Learned estimates of DFT results for real and hypothetical materials

| Formula | Space group | System | Theory | Remark | Result |
|---|---|---|---|---|---|
| I4/mmm ZrH2(101) on Fm-3m CaO(100) | - | - | ML-r²SCAN+rVV10 with HSE06 band edges | this method failed a lab check | Schottky barrier height for electrons 1.6 eV |
| Ag$_{2}$SiS$_{2}$Se | Cmc2$_{1}$ | (110)-oriented surface, from the bulk band edges | ML-HSE06 | - | VBM depth below vacuum 6.3 eV |
| Ca$_{3}$La$_{3}$Os$_{2}$O$_{12}$ | P4/mmm | - | ML-r²SCANh | - | low-frequency dielectric constant 19 |
| tetragonal Nb$_{5}$Se$_{4}$(110) on a cubic boron arsenide (111)B substrate, fit 2 | - | - | ML-r²SCAN+rVV10 | this method failed a lab check | work per unit area to separate the interface into two free surfaces 1.2 J/m^2 |
| Y$_{2}$Al$_{6}$Ni$_{2}$Pd | P-62m | - | ML-r2SCAN | - | modulus of rigidity 63 GPa |
| TeMoS$_{4}$ | Cmm2 | antisite S on the Te sublattice (STe) | ML-r²SCAN+rVV10 with HSE06 band edges | further charges may be stable | acceptor level (−/0) above E$_{v}$ 0.9 eV |
| Ba$_{5}$Sr$_{2}$Sb$_{6}$As$_{2}$ | Cm | - | ML-r²SCAN and r²SCAN+rVV10 | - | low-frequency dielectric constant 17 |
| aluminum antimonide/magnesium selenide heterojunction, (110) orientation, at the in-plane lattice constant of Zn$_{0.4375}$Cd$_{0.5625}$Se | - | - | ML-HSE06 + SOC | this method failed a lab check | conduction band offset (second layer relative to the first layer) -0.1 eV |